Surrogate-model predictions for materials that may not exist (not simulated directly):

[ML-HSE06+SOC] In0.3125Ga0.6875As0.875P0.125/In0.1875Ga0.8125As0.6875Sb0.3125 on InP(001) (remark: this method failed a lab check): band offset VBM(In0.3125Ga0.6875As0.875P0.125) − VBM(In0.1875Ga0.8125As0.6875Sb0.3125) = -0.3 eV
[ML-DFT (r2SCAN)] Ca4Y4Ge5Au [P-4m2, #115]: formation enthalpy = -0.8 eV atom⁻¹
[ML-DFT (r2SCAN)] crystalline HfMoC2 on a-HfSiO4 (remark: a learned potential made the glass; this method failed a lab check): effective work function of the metal on the dielectric = 4.4 eV
[ML-HSE06+SOC] In0.25Ga0.75As0.25P0.75/AlAs0.125P0.875 on Ge(110) (remark: this method failed a lab check): band offset VBM(In0.25Ga0.75As0.25P0.75) − VBM(AlAs0.125P0.875) = 0.6 eV
[ML-r²SCAN+rVV10] LiTl(100) covered by iridium oxide (100) (remark: this method failed a lab check): work of separation per unit area = 3.3 J m-2
[ML-r²SCAN+rVV10 with HSE06 band edges] film of lanthanum oxyfluoride (100) on aluminum arsenide (100): band offset VBM(LaOF) − VBM(AlAs) = -3.3 eV
[ML-r²SCAN+rVV10 with HSE06 band edges] titanium monoselenide (10-10) deposited on HfPdSn(110) (remark: this method failed a lab check): n-type barrier height = 0.3 eV
[ML-r²SCAN with HSE06 band edges] CuHgPO4 [C2/m, #12], Hg interstitial, Δμ at the growth limit of lowest defect ΔHf (remark: further charges may be stable): formation energy with the Fermi level at midgap = 1.9 eV
[ML-DFT (r2SCAN)] Ru2P on AlP(001): interfacial energy γ = 0.9 J m-2
[ML-hybrid DFT (HSE06)] ZnSiO3 [C2/c, #15], Al at the Zn position (remark: further charges may be stable): (-/0) thermodynamic transition level above the valence band edge = 5.4 eV
[ML-DFT (r2SCAN)] Rb2ZnGeS4 [Fddd, #70]: average lattice thermal conductivity κL at 300 K without isotope scattering (Boltzmann transport equation, r2SCAN) = 0.8 W m-1 K-1
[ML-r²SCANh] CsHf6O2(CN2)3Cl15 [Cm, #8]: static relative permittivity = 7
[ML-HSE06+SOC] InxGa1−xAs (x = 0.625)/In0.0625Al0.25Ga0.6875As0.4375Sb0.5625 on GaSb(001) (remark: this method failed a lab check): band offset CBM(In0.0625Al0.25Ga0.6875As0.4375Sb0.5625) − CBM(In0.625Ga0.375As) = 0.7 eV
[ML-r²SCAN+rVV10] BeS [P6_3mc, #186], (21-30) surface: surface formation energy = 0.8 J m-2
[ML-hybrid DFT (HSE06)] LiTb2RuO6 [P2_1/c, #14], neutral missing O atom, in the oxygen-rich limit: formation energy = 3.8 eV
[ML-DFT (r2SCAN)] Sc4Ti3Nb3InCo12 [F-43m]: shear modulus μ = 81 GPa